Machine-learning estimates, not calculations

formula	method	work of separation [J/m2]
film of tetragonal PbBrF (001) on cubic TbN (100)	ML-r²SCAN+rVV10	0.38
film of tetragonal TiH$_{2}$ (112) on hexagonal MnAs (10$\bar{1}$0)	ML-r²SCAN+rVV10	1.61
film of trigonal CaCd$_{2}$As$_{2}$ (0001) on cubic Li$_{2}$Te (111)	ML-r²SCAN+rVV10	0.87
Pm-3m YZn(100) on Fd-3m ScNi2(100)	ML-r²SCAN+rVV10	3.84